1. Ca3Ga4O9 in No. 35, H interstitial defect: an ML model of the study of a defect (r2SCAN, against HSE06's band edges) (remark: further charges may be stable) defect formation energy (DFE) with EF at the center of the band gap, under defect-favoring growth conditions 0.04 eV
2. Cu3Sn2Ge3P6(100) surface in No. 217, from the bulk band edges: ML-HSE valence band maximum below the vacuum level 4.79 eV
3. ZrC in No. 225: ML-r²SCAN room-temperature resistivity 18.1 μΩ·cm
4. LiCuFeAlO4 in No. 156: ML-r2SCAN+U electron effective mass m* 7.0 m_0